At the ML-r²SCAN+rVV10 level, the (101) surface of NaBiCl4 (space group P2/c) shows a surface energy σ of 0.2 J/m².

According to ML-r2SCAN meta-GGA, Y2AgAl(1 0 1) (space group P4/mmm) has a surface energy σ of 1.3 J/m².

At the ML-r2SCAN meta-GGA level, Fe4GaB2(0 1 1) (space group Cmcm) shows a surface energy σ of 2.1 J/m².

At the ML-r2SCAN meta-GGA level, Cr2C(1 1 0) (space group Pbcn) shows a surface energy σ of 2.5 J/m².